Estimated by a model fitted to DFT

Si-terminated Mo3Si(110)/Pd(111) interface; estimated r2SCAN+rVV10 (remark: this method has passed no lab check, and failed one on pairs that react); interface separation energy: 4.47 J/m²
Pa-3 CuS2(110)/Pm-3m PbTiO3(110); estimated r2SCAN+rVV10 (remark: this method failed a lab check: work of separation); work of separation per unit area: 0.99 J/m²
Cmc21 Ca3Ti2O7(100) on Pnma MoO3(100); estimated r2SCAN+rVV10; work of separation per unit area: 0.63 J/m²
Fm-3m Rh2P(110)/R-3m NaYS2(10-11); estimated r2SCAN+rVV10 (remark: this method failed a lab check: work of separation); work of separation per unit area: 1.11 J/m²
I41md NbP(001)/Pnma PtSi(011); estimated r2SCAN+rVV10; work of separation per unit area: 3.57 J/m²
P63/mcm Ti5Si3(10-11)/Cmcm ScSi(010); estimated r2SCAN+rVV10; work of separation per unit area: 2.83 J/m²
P4/mmm BaNb4O6(001)/Fm-3m Au(111); estimated r2SCAN+rVV10; work of separation per unit area: 1.34 J/m²
Fd-3m Fe3O4(100) on I41/amd YSi2(001); estimated r2SCAN+rVV10; work of separation per unit area: 1.48 J/m²
Fm-3m Ac(111)/Fd-3m HfW2(111); estimated r2SCAN+rVV10; work of separation per unit area: 3.06 J/m²
I41md NbP(001) on P21/m TiS3(10-1); estimated r2SCAN+rVV10 (remark: this method failed a lab check: work of separation); work of separation per unit area: 3.79 J/m²
P4/mmm CoPt(001)/P-3m1 BaMg2As2(0001); estimated r2SCAN+rVV10 (remark: this method failed a lab check: work of separation); work of separation per unit area: 2.27 J/m²
F-43m ScPdSb(110) on Cc Ga2Se3(010); estimated r2SCAN+rVV10; work of separation per unit area: 1.17 J/m²